# Neural-network predictions for materials that may not exist (not simulated directly)

Calculations on Rh(110)/1L GaS with ML-r²SCAN+rVV10 yield an unrelaxed separation energy per unit area of 1.44 J/m^2. With ML-r²SCAN with HSE06 band edges, we obtain for O-terminated diamond(110) with a Eu overlayer (remark: this method failed a lab check) an n-type barrier height of 3.13 eV. Calculations on the (112̄0) surface plane of Ga₂W₂H₃ (P6̄m2) with ML-r²SCAN+rVV10 yield a WF of 4.43 eV. With ML-r²SCAN with HSE06's shift, we obtain for SiO₂–TiO₂–Y₂O₃ glass (57.4 mol% SiO₂, 36.2 mol% TiO₂, 6.4 mol% Y₂O₃) (remark: a learned potential made the glass; this method failed a lab check) a predicted Tauc optical gap of 4.57 eV. Calculations on LiEuPS₄ (I4₁/acd) with ML-DFT-r2SCAN yield an ε_∞ (r2SCAN) of 4.91. Calculations on SrYIn₆ (P4/mmm) with ML-DFT-r2SCAN yield a shear elastic modulus of 25.5 GPa. Calculations on Hf₄GePd₁₈Ru₂Pt₈ (Pca2₁) with ML-DFT-r2SCAN yield an E_form of -0.52 eV atom⁻¹. Calculations on P2O5 (P321) with ML-r²SCAN+rVV10 yield a shear elastic modulus of 66 GPa. Calculations on Ta₂Se/1L phosphorene with ML-r²SCAN+rVV10 yield an unrelaxed separation energy per unit area of 0.35 J/m^2. With ML-DFT-HSE06, we obtain for GaVSe2 (C2/c) a predicted bandgap energy of 0.09 eV. With ML-DFT-r2SCAN, we obtain for a neutral Mn vacancy in Mn2V2Cr2GePt (P63mc) (Mn-rich) a formation energy E_f of 1.23 eV. With ML-r²SCAN+rVV10, we obtain for Hf(101̄0)/1L Sb₂Te₃ an unrelaxed separation energy per unit area of 4.42 J/m^2. With ML-DFT-r2SCAN, we obtain for Zr₃₅Ba₂₂Te₄₃ glass (at.%) (remark: a learned potential made the glass) a DC dielectric constant of 18.1. With ML-r²SCAN+rVV10, we obtain for K₃Y₃ZrS₈ (R3̄m) an effective mass of a hole (m*_h) of 0.94 mₑ. With ML-DFT-r2SCAN, we obtain for the (011̄3) surface plane of ZrCu₂Te₂ (P3̄m1) a WF of 4.25 eV. With ML-DFT-r2SCAN, we obtain for amorphous Al40Si39Ti21 oxide (remark: a learned potential made the glass) a predicted band gap (tail states included) of 3.09 eV.